Surrogate-model predictions

compound, functional, remark, work of separation [J/m²]
C2/m Pt3Si(11-1)/P6/mmm SrPd5(0001) junction, surrogate r²SCAN+rVV10, -, 3.54
R32 Ni3Se2(10-11) on I-42m Cu2HgSiTe4(001), surrogate r²SCAN+rVV10, this method failed a lab check: work of separation, 0.94
Fm-3m Al(100)/I-42d MgSiAs2(101) junction, surrogate r²SCAN+rVV10, this method failed a lab check: work of separation, 1.04
Fm-3m MgO(100)/P4/nmm PbClF(001) junction, surrogate r²SCAN+rVV10, -, 0.36
Nb(110) on TiSi2(010) (C54 structure), surrogate r²SCAN+rVV10, "this method has passed no lab check, and failed one on pairs that react", 3.93
P4_2/mnm TiO2(101)/P-3m1 MgO2H2(0001) junction, surrogate r²SCAN+rVV10, -, 0.45
Pm-3m Ti3AlN(100)/Fm-3m CaF2(110) junction, surrogate r²SCAN+rVV10, this method failed a lab check: work of separation, 0.81
Pm-3m YB6(110) on Fm-3m Co2FeAl(110), surrogate r²SCAN+rVV10, -, 3.69
Cmmm Ta5B6(010)/Pnma CoB(110) junction, surrogate r²SCAN+rVV10, -, 4.93
I23 Bi12GeO20(100)/P4/mbm KAlF4(001) junction, surrogate r²SCAN+rVV10, -, 0.33
Pnma Sr3SiO(010)/P4/mbm RbAlF4(001) junction, surrogate r²SCAN+rVV10, -, 0.63
P-62m Yb3Si5(10-11)/Fm-3m CoO(100) junction, surrogate r²SCAN+rVV10, this method failed a lab check: work of separation, 1.1